Machine-learning estimates, not calculations

Calculations on the 1NN complex of a single Ni interstitial with B on the Si sublattice in 3C-SiC with ML-estimated HSE06 (remark: shallow levels aren't counted) yield a ε(0/-1) − E_V of 1.79 eV.
With surrogate HSE06, we obtain for interstitial Cu next to interstitial H in diamond cubic Si (space group Fd-3m) a binding energy (attraction positive) for Cu_i(+1) + H_i(-1) → Cu_i–H_i(0) of 1.29 eV.